CuSb4S3I [Cmce] by ML-r2SCAN+rVV10 → average elastic wave velocity v_m 1.84 km s⁻¹
Ni₂Ga₅ [R3̄, rhombohedral] by ML-r2SCAN → average elastic wave velocity v_m 3.07 km s⁻¹
BaLa₂In₃S₇ [P2₁/c, monoclinic] by ML-r2SCAN → average elastic wave velocity v_m 2.61 km s⁻¹
Pt6NiIn [P4/mmm] by ML-r2SCAN → average elastic wave velocity v_m 2.17 km s⁻¹
Fe3Mn3Pm4 [Amm2] by ML-r2SCAN → average elastic wave velocity v_m 2.24 km s⁻¹
Sc₅As₆ [Cmmm, orthorhombic] by ML-r2SCAN → average elastic wave velocity v_m 3.43 km s⁻¹
CaGd₂Se₂S₂ [P2/m, monoclinic] by ML-r2SCAN+rVV10 → average elastic wave velocity v_m 2.78 km s⁻¹
Ba₂Au₄Zr₃Si [P4̄m2, tetragonal] by ML-r2SCAN → average elastic wave velocity v_m 1.90 km s⁻¹
Ta₂NbZn [P2₁/m, monoclinic] by ML-r2SCAN → average elastic wave velocity v_m 2.36 km s⁻¹
Sr₄RhGa₁₂ [Im3̄m, cubic] by ML-r2SCAN → average elastic wave velocity v_m 2.62 km s⁻¹
HfTe₈RhS₈ [P2₁, monoclinic] by ML-r2SCAN+rVV10 → average elastic wave velocity v_m 1.64 km s⁻¹
K₃Hf₃Te₉P₂Au₅ [P4̄, tetragonal] by ML-r2SCAN → average elastic wave velocity v_m 1.50 km s⁻¹
La₂Ir₂Ga [Immm, orthorhombic] by ML-r2SCAN → average elastic wave velocity v_m 1.68 km s⁻¹
Ni₅Pd₂ [Ibam, orthorhombic] by ML-r2SCAN → average elastic wave velocity v_m 3.09 km s⁻¹
TlCuOsO4 [Imma] by ML-r2SCAN → average elastic wave velocity v_m 2.07 km s⁻¹
TiTa6Lu2 [I4/m] by ML-r2SCAN → average elastic wave velocity v_m 2.02 km s⁻¹